All values below are estimates from a machine-learned model of what the named method would give, not calculations or measurements. Some random noise has been added.

Density functional theory with surrogate HSE06 puts the attachment energy (one extra neutral interstitial joining a neutral cluster, positive if bound) for the defect in Ge made by adding Co at an interstitial site to a vacancy with two Zn on neighbouring lattice sites at about 2.07 eV.
For the first-neighbour pair formed by an interstitial Ta atom and a single Au interstitial in wurtzite GaN, we find the surrogate HSE06 binding energy (drop in energy from two distant neutral defects to one neutral pair) to be about 1.80 eV.
The surrogate HSE06 data give the neutral complex binding energy for interstitial Mn immediately neighbouring Ti at an interstitial site in hafnon, HfSiO4 as 0.76 eV.
For the work of adhesion (energy per area to part the interface into relaxed surfaces, leaving the impurity where the energy is lower) of the Cu(111)/Ta-ended TaN(0001) (tungsten carbide structure) boundary decorated with 5.8 F atoms per square nanometre (remark: not checked against measurements), surrogate r2SCAN yields 1.4 J/m².
For reference, the surrogate HSE06 binding energy (energy released when two neutral defects form a neutral pair) for an interstitial vanadium atom with an interstitial vanadium atom as its nearest neighbour in Si (Fd-3m) is 1.4 eV.
Here the relaxed adhesion energy (work per area to split the interface, minimized over which surface keeps the impurity) for a film of Tl(0001) on LiTaO3(10-10) (lithium niobate structure) with O at 1.67 monolayer coverage at the interface (remark: this method failed a lab check: a work of adhesion's change between two substrates) is given by surrogate r2SCAN+rVV10 as 0.4 J/m2.
Note that the surrogate r2SCAN energy of segregation (dopant at the optimal interface site minus dopant in the semiconductor) for interstitial Mn in the interfacial region of NbPt2 (relaxed from COD 1523673)/Si(110) (remark: an idealized interface) is -1.66 eV.
The surrogate r2SCAN prediction for the segregation energy per dopant atom of an interstitial B atom at the interface that Ge(001) forms with Lu5Si3 (remark: an idealized interface) is -3.3 eV.
Within surrogate r2SCAN, the bulk-to-interface segregation energy for the Ti interstitial located at the Si(111)/TiPt3 boundary (remark: an idealized interface) comes to -2.2 eV.
Surrogate r2SCAN puts the solute segregation energy (energy with the dopant at its preferred interface site less that with it in the semiconductor) for the Al-on-Ge substitution where Ca2In meets Ge(110) (remark: an idealized interface) at -0.5 eV.
Within the surrogate HSE06 approximation, the pair binding energy for Pt at an interstitial site paired with interstitial Mo at nearest-neighbour distance in ZrO2 (remark: all defects neutral) takes the value about 0.29 eV.
For reference, the surrogate r2SCAN+rVV10 relaxed separation energy per unit area for Re(0001) deposited over an amount of O equivalent to 0.73 ML on rutile-type TiO2(101) (remark: this method failed a lab check: a work of adhesion's change between two substrates) is 0.4 J/m2.
The relaxed adhesion energy (work per area to split the interface, minimized over which surface keeps the impurity) for Au(111) bonded to OsO2(110) (rutile structure) with Ti impurities at 4.3e14 cm⁻² in between (remark: this method has passed no lab check, and failed one on pairs that react), according to surrogate r2SCAN+rVV10, is 2.0 J/m².
According to surrogate r2SCAN, the bulk-to-interface segregation energy for Mo2C on SiGe(001) with In substituting for Si at the interface (remark: an idealized interface) equals -0.8 eV.
In the surrogate HSE06 description of Co occupying one In site with a single Na interstitial as its nearest neighbour in zinc-blende InP, the binding energy (drop in energy from two distant neutral defects to one neutral pair) is 0.5 eV.
In this work, the binding energy (energy released when two neutral defects form a neutral pair) for the Na interstitial immediately neighbouring interstitial C in wurtzite BeO at the surrogate HSE06 level is 4.86 eV.
The short answer is that the surrogate HSE06 binding energy (neutral pair relative to its separate neutral parts, positive if bound) for substitutional N on the O site and an extra Ta atom between lattice sites on neighbouring sites in tetragonal SrTiO3 is 3.1 eV.
